Machine-learning estimates.

We ran ML-r2SCAN+rVV10 with HSE06 band edges on the TiAl(101)–fluorite-type PbF2(111) interface and found that its Schottky barrier height for electrons is 1.9 eV.
We ran ML-r2SCAN+rVV10 with HSE06 band edges on the Cu(111)–Ga2O3(0001) (corundum type) interface and found that its Schottky barrier height for electrons is 2.0 eV.
When the Mo(110)–C(001) (diamond type) interface is calculated with ML-r2SCAN+rVV10 with HSE06 band edges, the Schottky barrier height for electrons is 4.3 eV.
We ran ML-r2SCAN+rVV10 with HSE06 band edges on the Au(111)–orthorhombic perovskite-type LaInO3(010) interface and found that its Schottky barrier height for electrons is 2.6 eV.
We ran ML-r2SCAN+rVV10 with HSE06 band edges on Zn(0001) on BaSO4(100) (baryte structure) and found that its Schottky barrier height for electrons is 3.1 eV.
When Rh(111) on Ta2O5(100) (B-type pentoxide structure) is calculated with ML-r2SCAN+rVV10 with HSE06 band edges, the Schottky barrier height for electrons is 1.2 eV.
When the CoAl(110)–rock salt-type ScN(001) interface is calculated with ML-r2SCAN+rVV10 with HSE06 band edges, the Schottky barrier height for electrons is -0.1 eV.
We ran ML-r2SCAN+rVV10 with HSE06 band edges on the Al(001)–B-type pentoxide-type Nb2O5(110) interface and found that its Schottky barrier height for electrons is 0.4 eV.
When the Au(111)–pseudobrookite-type Ta3N5(011) interface is calculated with ML-r2SCAN+rVV10 with HSE06 band edges, the Schottky barrier height for electrons is 0.3 eV.
When the Hf(0001)–SiO2(001) (α-cristobalite type) interface is calculated with ML-r2SCAN+rVV10 with HSE06 band edges, the Schottky barrier height for electrons is 2.7 eV.
We ran ML-r2SCAN+rVV10 with HSE06 band edges on Co(0001) on C(111) (diamond structure) and found that its Schottky barrier height for electrons is 3.9 eV.
We ran ML-r2SCAN+rVV10 with HSE06 band edges on the Al(111)–litharge-type SnO(001) interface and found that its Schottky barrier height for electrons is -0.3 eV.
We ran ML-r2SCAN+rVV10 with HSE06 band edges on the CuZn(110)–sinoite-type Si2N2O(010) interface and found that its Schottky barrier height for electrons is 4.2 eV.
We ran ML-r2SCAN+rVV10 with HSE06 band edges on the CuZn(110)–γ-LiAlO2-type LiAlO2(100) interface and found that its Schottky barrier height for electrons is 2.6 eV.
We ran ML-r2SCAN+rVV10 with HSE06 band edges on the Ni(001)–orthorhombic perovskite-type CaTiO3(100) interface and found that its Schottky barrier height for electrons is 0.2 eV.
When the Rh(111)–X1 oxyorthosilicate-type La2SiO5(−101) interface is calculated with ML-r2SCAN+rVV10 with HSE06 band edges, the Schottky barrier height for electrons is 3.2 eV.
When the Ir(001)–zinc blende-type BAs(110) interface is calculated with ML-r2SCAN+rVV10 with HSE06 band edges, the Schottky barrier height for electrons is 1.6 eV.
When Sb(0001) on Sr-ended SrSnO3(010) (orthorhombic perovskite structure) is calculated with ML-r2SCAN+rVV10 with HSE06 band edges, the Schottky barrier height for electrons is 1.5 eV.
When the Cd(0001)–monoclinic tungsten trioxide-type WO3(010) interface is calculated with ML-r2SCAN+rVV10 with HSE06 band edges, the Schottky barrier height for electrons is 0.1 eV.
When Ir(001) on AlF3(11−20) (rhombohedral trifluoride structure) is calculated with ML-r2SCAN+rVV10 with HSE06 band edges, the Schottky barrier height for electrons is 2.7 eV.
We ran ML-r2SCAN+rVV10 with HSE06 band edges on the Sb(0001)–orthorhombic perovskite-type YAlO3(100) interface and found that its Schottky barrier height for electrons is 3.8 eV.
When K(110) on CaTiO3(001) (orthorhombic perovskite structure) is calculated with ML-r2SCAN+rVV10 with HSE06 band edges, the Schottky barrier height for electrons is -0.1 eV.
When the Ag(111)–zircon-type YPO4(100) interface is calculated with ML-r2SCAN+rVV10 with HSE06 band edges, the Schottky barrier height for electrons is 3.6 eV.
We ran ML-r2SCAN+rVV10 with HSE06 band edges on the Au(111)–spinel-type MgAl2O4(001) interface and found that its Schottky barrier height for electrons is 4.0 eV.
We ran ML-r2SCAN+rVV10 with HSE06 band edges on the Cu(111)–shcherbinaite-type V2O5(001) interface and found that its Schottky barrier height for electrons is 0.5 eV.
When the CuZn(110)–rutile-type SnO2(101) interface is calculated with ML-r2SCAN+rVV10 with HSE06 band edges, the Schottky barrier height for electrons is -0.1 eV.
We ran ML-r2SCAN+rVV10 with HSE06 band edges on the Cu3Au(111)–matlockite-type LaOCl(001) interface and found that its Schottky barrier height for electrons is 2.0 eV.
We ran ML-r2SCAN+rVV10 with HSE06 band edges on the NiAl(110)–rutile-type MgF2(110) interface and found that its Schottky barrier height for electrons is 2.7 eV.
When CuZn(110) on TiO2(001) (anatase structure) is calculated with ML-r2SCAN+rVV10 with HSE06 band edges, the Schottky barrier height for electrons is 0.2 eV.
When the CuZn(110)–molybdite-type MoO3(100) interface is calculated with ML-r2SCAN+rVV10 with HSE06 band edges, the Schottky barrier height for electrons is 0.4 eV.
When the Fe(110)–rhombohedral perovskite-type LaAlO3(10−14) interface is calculated with ML-r2SCAN+rVV10 with HSE06 band edges, the Schottky barrier height for electrons is 1.3 eV.
When the Rh(111)–β-NaFeO2-type MgSiN2(100) interface is calculated with ML-r2SCAN+rVV10 with HSE06 band edges, the Schottky barrier height for electrons is 3.5 eV.